Within ML-r2SCAN+U, LuBiV₂O₈ [I-4m2] is found to have a shear modulus of 47.9 GPa.
Within ML-r2SCAN+rVV10, amorphous silicon strontium lanthanum oxide (Sr/(Si+Sr+La) = 0.37, La/(Si+Sr+La) = 0.07) (remark: a learned potential made the glass) is found to have a Young's modulus of 65 GPa.
amorphous B68Mo20Ti12 oxide was studied in ML-r2SCAN+rVV10 (remark: a learned potential made the glass), where its density equals 2.93 g/cm³.
Within ML-r2SCAN meta-GGA, CaLi₃Se₃ [P6₃/mmc] is found to have a plasma frequency of 2.30 eV.
Within ML-r2SCAN+rVV10 with HSE06 band edges, a rhombohedral barium hexafluorogermanate (01-12)/orthorhombic strontium stannate (001) junction is found to have a valence offset (film less substrate) of -3.12 eV.
Within ML-r2SCAN meta-GGA, amorphous Si-C-H-O (35 at.% C, 14 at.% H and 11 at.% O, balance Si, 2.462 g/cc) (remark: a learned potential made the glass) is found to have a static dielectric constant of 8.5.
Within ML-r2SCAN+rVV10 with HSE06 band edges, a tetragonal indium sulfide (001)/anti-K2NiF4-type Ca₄P₂O(001) junction is found to have a valence offset (film less substrate) of -1.23 eV.
Within ML-r2SCAN meta-GGA, V₂MoAl [Ama2] is found to have a bulk modulus of 184 GPa.
Within ML-r2SCAN with HSE06 band edges, the diamond(100)/La₂Sn₅ interface (remark: this method failed a lab check) is found to have an electron barrier of 4.45 eV.
Within ML-r2SCAN meta-GGA, CsNdW₂O₈ [C2/c] is found to have an energy of formation of -2.77 eV per atom.
A neutral O vacancy in GaTaO4 [I41md] (O-rich) was studied in ML-r2SCAN meta-GGA, where its defect formation energy equals 5.50 eV.
amorphous hafnium magnesium titanium oxide (Mg/(Hf+Mg+Ti) = 0.17, Ti/(Hf+Mg+Ti) = 0.13) was studied in ML-r2SCAN with HSE06's shift (remark: a learned potential made the glass; this method failed a lab check), where its estimated Tauc gap equals 4.40 eV.
Nb₆BSn(2 0 1) surface [Pm-3] was studied in ML-r2SCAN meta-GGA, where its work function equals 4.05 eV.
In₃Ti₂N₅ [I4/mmm] was studied in ML-r2SCAN meta-GGA, where its estimated band gap equals 0.00 eV.
Within ML-r2SCAN meta-GGA, Cs₂SiH₅F(2 1 1) surface [I4mm] (from the bulk band edges) is found to have an ionization potential of 4.35 eV.
the gallium nitride (0001)/HfPd₃ interface was studied in ML-r2SCAN meta-GGA, where its interface energy equals 1.67 J/m².
Within ML-r2SCAN+rVV10 with HSE06 band edges, a bct indium(110) contact to monoclinic zirconium triselenide (001) (remark: this method failed a lab check) is found to have an electron barrier of 0.26 eV.
GaNbO₄ (gallium niobate) [C2/c] was studied in ML-r2SCAN meta-GGA, where its static permittivity equals 21.3.
Within ML-r2SCAN meta-GGA, Y₂PdAgGa₄ [Amm2] is found to have an energy of formation of -0.70 eV per atom.
BaAl₂C₂ [P-3] was studied in ML-r2SCAN meta-GGA, where its estimated band gap equals 0.44 eV.
Within ML-r2SCAN meta-GGA, Tc₈Rh(1 1 2) surface [I4/mmm] is found to have a surface energy of 2.87 J/m².
the c-BN(110)/Cr₃Ge interface was studied in ML-r2SCAN with HSE06 band edges (remark: this method failed a lab check), where its electron barrier equals 3.08 eV.
Within ML-r2SCAN meta-GGA, Mn3Ga16CoNi9Rh3 [Cm] is found to have an estimated band gap of 0.00 eV.
Tl₄CaCl₆ [Pbam] was studied in ML-r2SCAN+rVV10, where its energy of formation equals -1.65 eV per atom.
Within ML-HSE06 with spin–orbit coupling, the junction between ZnₓCd₁₋ₓSe (x = 0.3125) and GaAs₀.₁₈₇₅P₀.₁₈₇₅Sb₀.₆₂₅ on a (110) InP substrate (remark: this method failed a lab check) is found to have an electron barrier from the first layer into the second of 0.50 eV.
amorphous Si67Ti33 oxide was studied in an ML model of a learned potential, where its density equals 2.59 g/cm³.
the AlGaN₂(10-10)/cobalt disilicide interface was studied in ML-r2SCAN meta-GGA, where its interface energy equals 1.91 J/m².
Ca6In8Sn4Pd15 [R3m] was studied in ML-r2SCAN meta-GGA, where its shear modulus equals 29.8 GPa.
Within ML-r2SCAN+rVV10, the (U_Th + Th_U) defect complex in U₃ThP₅ [P6₃/mcm] (charge: 0) is found to have an energy to exchange two nearby atoms of 0.90 eV.
Pb₂In₂P [P4/mbm] was studied in ML-r2SCAN meta-GGA, where its energy of formation equals 0.04 eV per atom.
the rhombohedral ZnPdF₆(0001)/orthorhombic zinc orthostannate (001) [spinel (100)] interface was studied in ML-r2SCAN+rVV10 (remark: this method failed a lab check), where its work of separation equals 1.15 J/m².
Interstitial hydrogen in WTe₂ (tungsten ditelluride) [P6₃/mmc] was studied in ML-HSE06 hybrid DFT (remark: further charges may be stable), where its transition level above valence band (+1/0) equals 1.00 eV.